Machine-learned estimates follow: all values approximate what the named method would give, and none is a calculation or measurement. Some random noise has been added.

This section concerns an extra Na atom between lattice sites held at the vacancy-dopant cluster Sn3V in Ge (Fd-3m), whose neutral-interstitial binding energy in ML-predicted HSE06 is 0.8 eV.
Note on one Na atom in an interstitial position added to the Sb4V complex in Si (Fd-3m): interstitial trapping energy (energy before capture minus energy after, neutral charge states throughout) with ML-predicted HSE06 is about 1.12 eV.
In the case of SiGe with the Al_Ge substitutional defect sitting right next to Ni substituting for Ge, the binding energy (neutral pair relative to its separate neutral parts, positive if bound) from ML-predicted HSE06 is 0.01 eV.
Method: ML-predicted HSE06; property: overall cluster binding energy (all species neutral, positive when more stable than the fully separated parts); structure: a dopant-vacancy complex of composition Te2Sb2V in Si; value: 8.54 eV.
Going by ML-predicted HSE06, the pair stabilization energy (energy saved by combining two neutral defects into a neutral complex) for a single Ni atom replacing Ge immediately neighbouring a single Sc atom replacing Ge in SiGe (F-43m) should be 1.1 eV.
For the first-neighbour pair formed by interstitial W and substitutional Fe on the Si site in Si (Fd-3m), the neutral binding energy (referenced to the two isolated neutral defects, positive if pairing is favoured) at the ML-predicted HSE06 level of theory is about 2.5 eV.
In the ML-predicted HSE06 description of P occupying one Si site paired with the As-on-Si substitution at nearest-neighbour distance in SiGe, ordered as zinc blende (the real alloy is random) (remark: all defects neutral), the defect-defect binding energy is 0.3 eV.
System: O on the Si sublattice in the first coordination shell of the H-on-Ge substitution in SiGe, ordered as zinc blende (the real alloy is random); functional: ML-predicted HSE06; defect binding energy (pair and separate parts all uncharged, positive means bound): 2.3 eV.
In the ML-predicted HSE06 description of an interstitial Zn atom next to substitutional Ni on the Si site in SiGe, ordered as zinc blende (the real alloy is random), the pair stabilization energy (energy saved by combining two neutral defects into a neutral complex) is 2.1 eV.
What does ML-predicted HSE06 give for the cumulative binding energy of a monovacancy with one Bi and three Zn substituted in its first shell in Si (remark: all defects neutral)? 7.64 eV.
Checked the ML-predicted HSE06 neutral complex binding energy for the Sb-on-Si substitution and the Cr interstitial side by side in SiGe, ordered as zinc blende (the real alloy is random) and got 0.0 eV.
Using ML-predicted HSE06, we find that the binding energy (neutral pair relative to its separate neutral parts, positive if bound) for Sb at a site normally held by Si as a nearest neighbour of Al substituting for Si in SiGe, ordered as zinc blende (the real alloy is random) is 1.7 eV.
Property: pair binding energy; system: Re substituting for Si adjacent to substitutional La on the Si site in SiGe, ordered as zinc blende (the real alloy is random) (remark: all defects neutral); ML-predicted HSE06 value: about 1.5 eV.
Q: What is the ML-predicted HSE06 binding energy (neutral pair relative to its separate neutral parts, positive if bound) for the nearest-neighbour configuration of substitutional C on the Ge site and a single Ni atom replacing Ge in germanium? A: 0.1 eV.
Evaluating the binding energy (energy released when two neutral defects form a neutral pair) for SiGe, ordered as zinc blende (the real alloy is random) with the H-on-Si substitution sitting right next to Y substituting for Si with ML-predicted HSE06 gives about 2.3 eV.
Entry for a single N interstitial next to substitutional Sc in Si: ML-predicted HSE06 pair stabilization energy (energy saved by combining two neutral defects into a neutral complex) = 2.3 eV.
